Crystal & Theory & Remark & Predicted Tauc gap [eV] \\
\hline
amorphous Mg36Y33Ti31 oxide & ML-r2SCAN with HSE06's shift & a learned potential made the glass; this method failed a lab check & 4.54 \\
non-crystalline Y-doped Ta₂O₅ (18 cation % Y) & ML-r2SCAN with HSE06's shift & a learned potential made the glass; this method failed a lab check & 4.73 \\
amorphous Zn63Fe30Li7 oxide & ML-r2SCAN with HSE06's shift & a learned potential made the glass; this method failed a lab check & 2.91 \\
non-crystalline Si/Zr-doped Al₂O₃ (8 cation % Si and 8 cation % Zr) & ML-r2SCAN with HSE06's shift & a learned potential made the glass; this method failed a lab check & 5.72 \\
non-crystalline Si-Sr-B-O (cation ratio Si:Sr:B = 72:20:8) & ML-r2SCAN with HSE06's shift & a learned potential made the glass; this method failed a lab check & 6.64 \\
non-crystalline Ti/La-doped HfO₂ (12 cation % Ti and 10 cation % La) & ML-r2SCAN with HSE06's shift & a learned potential made the glass; this method failed a lab check & 4.45 \\
non-crystalline Si-Ca-Ta-O (cation ratio Si:Ca:Ta = 51:34:15) & ML-r2SCAN with HSE06's shift & a learned potential made the glass; this method failed a lab check & 5.54 \\
non-crystalline gallium-germanium-tellurium-selenium (17 at.% Ga, 40 at.% Ge, 24 at.% Te and 19 at.% Se) & ML-r2SCAN with HSE06's shift & a learned potential made the glass; this method failed a lab check & 0.64 \\
non-crystalline Ge-B-Na-O (cation ratio Ge:B:Na = 74:14:12) & ML-r2SCAN with HSE06's shift & a learned potential made the glass; this method failed a lab check & 4.70 \\
amorphous Ta58P29Hf13 oxide & ML-r2SCAN with HSE06's shift & a learned potential made the glass; this method failed a lab check & 4.86 \\
non-crystalline germanium-selenium-sulfur (48 at.% Ge, 16 at.% Se and 36 at.% S) & ML-r2SCAN with HSE06's shift & a learned potential made the glass; this method failed a lab check & 1.03 \\
non-crystalline Hf₂₆.₈Si₄.₁Zr₃.₄O₅₉.₈N₅.₉ & ML-r2SCAN with HSE06's shift & a learned potential made the glass; this method failed a lab check & 4.48 \\
non-crystalline Ti-Lu-Hf-O (cation ratio Ti:Lu:Hf = 37:37:26) & ML-r2SCAN with HSE06's shift & a learned potential made the glass; this method failed a lab check & 4.35 \\
non-crystalline yttrium-zinc-antimony-tellurium (53 at.% Y, 3 at.% Zn, 13 at.% Sb and 31 at.% Te) & ML-r2SCAN with HSE06's shift & a learned potential made the glass; this method failed a lab check & 2.09 \\
non-crystalline Zr₂₄.₇Y₁₄.₅O₄₀.₁N₂₀.₇ & ML-r2SCAN with HSE06's shift & a learned potential made the glass; this method failed a lab check & 3.35 \\
non-crystalline silver-tellurium-selenium (16 at.% Ag, 10 at.% Te and 74 at.% Se) & ML-r2SCAN with HSE06's shift & a learned potential made the glass; this method failed a lab check & 0.72 \\
non-crystalline aluminum-arsenic-antimony-tellurium (41 at.% Al, 14 at.% As, 6 at.% Sb and 39 at.% Te) & ML-r2SCAN with HSE06's shift & a learned potential made the glass; this method failed a lab check & 1.29 \\
amorphous Hf53H35Ca12 oxide & ML-r2SCAN with HSE06's shift & a learned potential made the glass; this method failed a lab check & 5.47 \\
non-crystalline Hf-Y-Si-O (cation ratio Hf:Y:Si = 64:22:14) & ML-r2SCAN with HSE06's shift & a learned potential made the glass; this method failed a lab check & 5.63 \\
amorphous Ti57Pb31Al12 oxide & ML-r2SCAN with HSE06's shift & a learned potential made the glass; this method failed a lab check & 3.69 \\
amorphous La55Ba22Hf15Ti8 oxide & ML-r2SCAN with HSE06's shift & a learned potential made the glass; this method failed a lab check & 4.76 \\
non-crystalline Si-Zr-Ca-O (cation ratio Si:Zr:Ca = 60:22:18) & ML-r2SCAN with HSE06's shift & a learned potential made the glass; this method failed a lab check & 5.87 \\
non-crystalline germanium-antimony-tellurium (28 at.% Ge, 36 at.% Sb and 36 at.% Te) & ML-r2SCAN with HSE06's shift & a learned potential made the glass; this method failed a lab check & 0.31 \\
non-crystalline Hf-Al-Lu-O (cation ratio Hf:Al:Lu = 62:25:13) & ML-r2SCAN with HSE06's shift & a learned potential made the glass; this method failed a lab check & 5.60 \\
amorphous Ga40B17As7Te36 & ML-r2SCAN with HSE06's shift & a learned potential made the glass; this method failed a lab check & 1.06 \\
amorphous lutetium-germanium-silicon (68 at.% Lu, 21 at.% Ge and 11 at.% Si) & ML-r2SCAN with HSE06's shift & a learned potential made the glass; this method failed a lab check & 2.37 \\
non-crystalline Hf₂₉Ta₈.₂O₃₁.₄N₃₁.₄ & ML-r2SCAN with HSE06's shift & a learned potential made the glass; this method failed a lab check & 3.15 \\
non-crystalline Ta-Nb-Si-O (cation ratio Ta:Nb:Si = 41:35:24) & ML-r2SCAN with HSE06's shift & a learned potential made the glass; this method failed a lab check & 4.46 \\
non-crystalline Al-P-La-O (cation ratio Al:P:La = 60:33:7) & ML-r2SCAN with HSE06's shift & a learned potential made the glass; this method failed a lab check & 6.79 \\
non-crystalline Si-B-Al-K-O (cation ratio Si:B:Al:K = 46:27:14:13) & ML-r2SCAN with HSE06's shift & a learned potential made the glass; this method failed a lab check & 7.11 \\
amorphous Co72Al22Zr6 oxide & ML-r2SCAN with HSE06's shift & a learned potential made the glass; this method failed a lab check & 3.89 \\
non-crystalline Si₂₈.₉Al₁₀.₁O₃₇.₂N₂₃.₈ & ML-r2SCAN with HSE06's shift & a learned potential made the glass; this method failed a lab check & 5.40 \\